ML estimates for known or invented materials.

| Formula | Space group | Functional | Intensity reflection coefficient at 633 nm [%] |
|---|---|---|---|
| TaCo6Ge6 | No. 125 | ML-r2SCAN meta-GGA | 48.0 |